Estimated by a model fitted to DFT

P63/mmc PtSb(10-10) on Fd-3m MgCu2(110)
functional: ML-estimated r2SCAN+rVV10
interfacial work of separation: 2.1 J/m2

barium ditelluride (112)/zinc oxide (10-10)
functional: ML-estimated r2SCAN+rVV10
interfacial work of separation: 0.99 J/m2

titanium diselenide (0001)/silver indium telluride (110)
functional: ML-estimated r2SCAN+rVV10
remark: this method failed a lab check: work of separation
interfacial work of separation: 0.24 J/m2

tantalum nitride (11-20) (P-6m2)/Ti9Se2(010)
functional: ML-estimated r2SCAN+rVV10
interfacial work of separation: 3.11 J/m2

HoHg(100)/LuIr2(110)
functional: ML-estimated r2SCAN+rVV10
interfacial work of separation: 4.09 J/m2

titanium aluminide (001)/NdCd(111)
functional: ML-estimated r2SCAN+rVV10
interfacial work of separation: 2.82 J/m2

TbMg(110)/barium fluoride (110)
functional: ML-estimated r2SCAN+rVV10
remark: this method failed a lab check: work of separation
interfacial work of separation: 0.72 J/m2

rhombohedral germanium telluride (11-20)/barium orthoplumbate (110)
functional: ML-estimated r2SCAN+rVV10
interfacial work of separation: 1.01 J/m2

molybdenum diboride (10-11)/A15 tungsten(110)
functional: ML-estimated r2SCAN+rVV10
interfacial work of separation: 5.37 J/m2

Co2Al9(101)/lutetium(10-11)
functional: ML-estimated r2SCAN+rVV10
interfacial work of separation: 3.43 J/m2

SRO(010)/zirconium dihydride (101)
functional: ML-estimated r2SCAN+rVV10
interfacial work of separation: 3.79 J/m2

tin selenide (100) (Pnma)/praseodymium oxyselenide (0001)
functional: ML-estimated r2SCAN+rVV10
interfacial work of separation: 0.5 J/m2